Estimates, from a fitted model

ML-estimated thermal conductivity k [W/(m K)]:
Cu2O4Si: 5.4
Hf1.12Ir0.9604Rh0.0196Bi0.9: 3.3
Ge2MgNiO6 [C2/c, #15]: 5.7
AsLaOSe2: 1.5
AlPb: 24
GaAs0.98Bi0.02: 20
O3Sr: 1.7
Ga4Mg7N9: 7.9
Cs2F7Ta: 0.9
Se5Tl2: 0.52
Si0.5Sn0.5O2: 20
Te2LaSbO: 1.2
Ba0.34La0.001F2.66: 1.1
Li3P2Cl9: 1.1
Sr2SeS [R-3m]: 5.7
MgSb2Cl12: 1.0
Ge2O7S3Sm4: 2.1
CsK5Se3: 1.5
K2RbAuO2 [Pnnm]: 0.8
TbNO4: 3.4
Sr(HO)2: 8
FeZnP0.72Si0.28: 3.8
NiGa2Se4: 3.7
Mg0.05Zn0.95Se [F-43m]: 7.6